SrWO4 (112)/RbLaSe2 (11-20) interface / ML-r2SCAN+rVV10 with HSE06 band edges / conduction offset (film less substrate) 0.16 eV
YN (100)/ZnGeO3 (0001) interface / ML-r2SCAN+rVV10 with HSE06 band edges / conduction offset (film less substrate) -0.13 eV
BaMg2Sb2 (0001)/Cu2CdSnTe4 (101) interface / ML-r2SCAN+rVV10 with HSE06 band edges / conduction offset (film less substrate) 0.71 eV
Cc Cu2SiS3(010) on R-3c AlF3(01-12) / ML-r2SCAN+rVV10 with HSE06 band edges / conduction offset (film less substrate) -1.58 eV
ZrGeO4 (001)/AlAs (110) interface / ML-r2SCAN+rVV10 with HSE06 band edges / conduction offset (film less substrate) 0.17 eV
MgRh2O4 (110)/SrO2 (001) interface / ML-r2SCAN+rVV10 with HSE06 band edges / conduction offset (film less substrate) -0.85 eV
ZnTe (110)/Ba3W2O9 (11-23) interface / ML-r2SCAN+rVV10 with HSE06 band edges / conduction offset (film less substrate) 0.01 eV
Fd-3m C(100) on F-43m SiC(110) / ML-r2SCAN+rVV10 with HSE06 band edges / conduction offset (film less substrate) 3.77 eV
CuGaSe2 (110)/cubic PbTiO3 (110) interface / ML-r2SCAN+rVV10 with HSE06 band edges / conduction offset (film less substrate) 0.65 eV
P-4m2 InGaP2(100) [zincblende (110)] on R-3m RbPrSe2(10-14) / ML-r2SCAN+rVV10 with HSE06 band edges (remark: 4f levels left out) / conduction offset (film less substrate) -0.08 eV
CaF2 (111)/MgSe2 (100) interface / ML-r2SCAN+rVV10 with HSE06 band edges / conduction offset (film less substrate) 1.98 eV
Pm-3m BaZrO3(110) on Pbca HfO2(001) / ML-r2SCAN+rVV10 with HSE06 band edges / conduction offset (film less substrate) -0.86 eV
CaS (100)/Cu2HgSiTe4 (001) interface / ML-r2SCAN+rVV10 with HSE06 band edges / conduction offset (film less substrate) 1.19 eV
KLuS2 (0001)/MgI2 (0001) interface / ML-r2SCAN+rVV10 with HSE06 band edges / conduction offset (film less substrate) 3.00 eV
AgCuS (100)/hexagonal MoS2 (0001) interface, lattice match 2 / ML-r2SCAN+rVV10 with HSE06 band edges / conduction offset (film less substrate) 0.34 eV
Sr4As2O (101)/Ta3N5 (001) interface / ML-r2SCAN+rVV10 with HSE06 band edges / conduction offset (film less substrate) 0.70 eV
RbLaSe2 (0001)/Ba2NF (01-12) interface, lattice match 2 / ML-r2SCAN+rVV10 with HSE06 band edges / conduction offset (film less substrate) -0.03 eV
Pca21 PtGeSe(010) on Fd-3m Ge(110) / ML-r2SCAN+rVV10 with HSE06 band edges / conduction offset (film less substrate) -0.42 eV
CaHI (001)/BaMg2Bi2 (0001) interface / ML-r2SCAN+rVV10 with HSE06 band edges / conduction offset (film less substrate) -0.03 eV
Fe2O3 (0001)/CsF (100) interface / ML-r2SCAN+rVV10 with HSE06 band edges / conduction offset (film less substrate) -1.44 eV
CaF2 (110)/ZnGeN2 (010) interface / ML-r2SCAN+rVV10 with HSE06 band edges / conduction offset (film less substrate) 2.26 eV
Fm-3m LaP(100) on F-43m GaAs(100) / ML-r2SCAN+rVV10 with HSE06 band edges / conduction offset (film less substrate) -1.49 eV
Pnma Ca2Ge(001) on Imma Zn2SnO4(010) [spinel (110)] / ML-r2SCAN+rVV10 with HSE06 band edges / conduction offset (film less substrate) 0.72 eV
LaCuOS (001)/SrMg2N2 (0001) interface, lattice match 2 / ML-r2SCAN+rVV10 with HSE06 band edges / conduction offset (film less substrate) -0.35 eV